compound & symmetry & system & theory & result \\
\hline
Ni2ZrO4 & Fd-3m & at 300 K & ML-r²SCAN+U & heat-capacity-weighted mean anharmonic linewidth relative to frequency (%) 1.5 \\
I-42d ZnSiAs2(100) on P4/nmm CaHI(001) & - & - & ML-r²SCAN+rVV10 with HSE06 band edges & conduction band offset (ZnSiAs2 relative to CaHI) -0.8 eV \\
Na4CaZnF8 & Cc & - & ML-r²SCAN+U shifted to the HSE06 gap & refractive index at a wavelength of 589 nm 1.4 \\
Y2(ZrN2)3 (10-11) & R-3c & - & ML-r²SCAN & predicted surface gap 0.8 eV \\
RbYMo2O8 & P2/c & - & ML-r²SCAN and HSE06 & total integrated IR intensity 8692 km/mol \\
Ba15Al3Cr2Ga5Si10 & Imm2 & - & ML-r²SCAN & imaginary dielectric function ε2 (interband only) at 5 eV 5.8 \\
Sr2USe2N2 & Pm & - & ML-r²SCAN & predicted smallest direct band-gap energy Eg,dir 1.1 eV \\
ZrZnCo & Imma & - & ML-r²SCAN & energy of the lowest-lying plasmon 16 eV \\